Estimated by a model fitted to DFT

According to ML-HSE, the Na-Si pair (Naᵢ–Si_O) in monoclinic HfO₂ has a binding energy (positive if they attract) (Si_O(-2) + Na_i(+1) → Si_O–Na_i(-1)) of 0.86 eV.
According to estimated HSE, the Zn-Zn pair (Zn_Ge–Zn_Ge) in Ge (remark: shallow levels aren't counted) has a transition level above valence band (-1/-2) of 0.15 eV.
At the ML-estimated HSE level, the Fe-vacancy pair (Feᵢ–V_Si) in zinc-blende SiGe (alloy in an ordered configuration) (remark: shallow levels aren't counted) shows a transition level above valence band (-1/-2) of 0.72 eV.
At the surrogate HSE level, the N-vacancy pair (Nᵢ–V_O) in β-Ga₂O₃ in C2/m shows a binding energy (positive if they attract) (between neutral defects) of 1.63 eV.
According to ML-HSE, the C-Al pair (C_Sn–Al_Sn) in rutile SnO₂ in P4₂/mnm (remark: shallow levels aren't counted) has a transition level above valence band (+2/+1) of 0.26 eV.
At the ML-predicted r²SCAN level, Nbᵢ diffusion in O3 Y2 in Ia-3 (bixbyite, triply positive) shows a migration barrier of 2.11 eV.
According to surrogate HSE, P on W's site next to Sb on W's site in 2H-WSe2 in P63/mmc (remark: shallow levels aren't counted) has a transition level above valence band (0/-1) of 0.58 eV.
At the ML-predicted HSE level, Ge on Hf's site next to Sc on Hf's site in HfZrO4 in Pc (an ordered alloy) (remark: shallow levels aren't counted) shows a transition level above valence band (+1/0) of 0.61 eV.